Predictions of a model fitted to DFT (not first-principles results)

[ML-r2SCAN meta-GGA] ZrPd6Zn in P4/mmm: bulk modulus divided by modulus of rigidity = 3.06
[ML-r2SCAN meta-GGA] Zn3MnSe4 in P-43m: bulk modulus divided by modulus of rigidity = 2.40
[ML-r2SCAN meta-GGA] BRuAl in P6/mmm: bulk modulus divided by modulus of rigidity = 1.95
[ML-r²SCAN+rVV10] RaMn2Zn6Te3S9 in P-1: bulk modulus divided by modulus of rigidity = 2.14
[ML-r²SCAN+rVV10] C14H7NaO8 in P-1: bulk modulus divided by modulus of rigidity = 2.40
[ML-r2SCAN meta-GGA] SrTa9Ir12O8 in C2/m: bulk modulus divided by modulus of rigidity = 2.46
[ML-r2SCAN meta-GGA] ScMgPd4In2 in P3m1: bulk modulus divided by modulus of rigidity = 3.46
[ML-r2SCAN meta-GGA] Y4Rh2Pt in R-3m: bulk modulus divided by modulus of rigidity = 2.50
[ML-r2SCAN meta-GGA] Ti10Si3Mo3Rh12 in Immm: bulk modulus divided by modulus of rigidity = 2.36
[ML-r2SCAN meta-GGA] V2Sn4Sb2MoPd27 in P4/mmm: bulk modulus divided by modulus of rigidity = 2.64
[ML-r2SCAN meta-GGA] Mn3Al6Fe6Co in P-62m: bulk modulus divided by modulus of rigidity = 2.05
[ML-r2SCAN meta-GGA] LiTlZr2S4 in R-3m: bulk modulus divided by modulus of rigidity = 1.80
[ML-r2SCAN meta-GGA] ZnTa2N4 in Fd-3m: bulk modulus divided by modulus of rigidity = 1.93
[ML-r2SCAN meta-GGA] Cr2MnCo in Pmmm: bulk modulus divided by modulus of rigidity = 1.27
[ML-r2SCAN meta-GGA] LaS2 in P4/nmm: bulk modulus divided by modulus of rigidity = 2.04
[ML-r²SCAN+rVV10] Ni2GaGeAs in P21/m: bulk modulus divided by modulus of rigidity = 2.54